| crystal | space group | case | functional | remark | result |
|---|---|---|---|---|---|
| bcc tungsten(110)/tetragonal InGaP2(100) [zincblende (110)] interface | - | - | ML-r2SCAN+rVV10 with HSE06 band edges | this method failed a lab check | n-type Schottky barrier 0.5 eV |
| cubic Ba7 La1 | Fm-3m | - | ML-DFT-r2SCAN | - | Drude plasma energy ħΩ_p 1.6 eV |
| HfGa2 on ZnO(0001) | - | - | ML-r2SCAN with HSE06 band edges | this method failed a lab check | n-type Schottky barrier -1.0 eV |
| Ca4Ag18Pt13 | R-3 | - | ML-DFT-r2SCAN | - | bulk modulus K 124 GPa |
| a-In0.83Sn0.15Zn0.02Ox | - | - | ML-r2SCAN+rVV10 | a learned potential made the glass | gravimetric density 6.8 g cm⁻³ |
| orthorhombic N1 O34 P9 Rh2 Sb4 | Fmm2 | - | ML-DFT-r2SCAN | - | ε_elec from r2SCAN 3.2 |
| ZrSnF6 | Cmme | Sn and Zr on each other's sites, charge: 0 | ML-DFT-r2SCAN | - | energy required to interchange two atoms on nearby lattice sites 2.1 eV |
| tetragonal Au1 Mo1 Ta2(203) surface | P4/mmm | - | ML-DFT-r2SCAN | - | surface energy per unit area 2.5 J m⁻² |
| NaBiTeSe | P-3m1 | - | ML-r2SCAN+rVV10 | - | formation enthalpy -0.7 eV/atom |
| orthorhombic Ge1 Rb1 S2 | Pnma | - | ML-G0W0 with spin-orbit coupling | - | estimated energy gap 3.7 eV |
| orthorhombic B1 Co2 N2 Pt1 V2(130) surface | Cmcm | - | ML-DFT-r2SCAN | - | surface energy per unit area 1.9 J m⁻² |
| tetragonal As3 Cr2 Mn3 | I4/mmm | - | ML-DFT-r2SCAN | - | bulk modulus K 70 GPa |
| amorphous Zn65In30Ge5 oxide | - | - | ML-r2SCAN+rVV10 | a learned potential made the glass | per-atom formation energy -1.6 eV/atom |
| trigonal Co6 Ga9 Pt7 V1 | P-3m1 | - | ML-DFT-r2SCAN | - | Drude plasma energy ħΩ_p 3.5 eV |
| a-Ge0.36Si0.18Te0.15Se0.31 | - | - | an ML model of a learned potential | - | specific mass 4.3 g cm⁻³ |
| tetragonal Cu2WS4 (copper tungsten sulfide) | I-42m | H_i center | ML-r2SCAN+rVV10 with HSE06 band edges | further charges may be stable | acceptor ionization energy (−/0) 2.0 eV |
| gadolinium hexaboride/zinc sulfide (001) | - | - | ML-DFT-r2SCAN | - | areal energy density of the interface 0.2 J m⁻² |
| monoclinic Be3 Mg1 Te4(001) surface | P2_1 | from the bulk band edges | ML-DFT-HSE06 | - | ionization potential 5.8 eV |
| a-Sn0.48Zn0.27In0.19Ba0.06O1.575 | - | - | ML-r2SCAN+rVV10 | a learned potential made the glass | modulus of elasticity in tension 109 GPa |
| a-Ti0.37Lu0.37Zr0.26O1.815 | - | - | ML-DFT-r2SCAN | a learned potential made the glass | static relative permittivity εr 21 |
| Si(HfO3)2 | Pa-3 | - | ML-DFT-r2SCAN | - | bulk modulus K 245 GPa |
| monoclinic Cu2 Hf1 S3 | P2_1 | - | ML-r2SCAN and r2SCAN+rVV10 | - | static εr 15 |
| AlAs0.125P0.875/Hg0.375Mg0.625S on GaP(001) | - | - | ML-HSE06 + SOC | this method failed a lab check | valence band offset ΔEv (positive if lower in Hg0.375Mg0.625S) 0.6 eV |
| indium oxide (01−12) (corundum type) with a tungsten(110) overlayer | - | - | ML-r2SCAN+rVV10 with HSE06 band edges | - | n-type Schottky barrier -0.6 eV |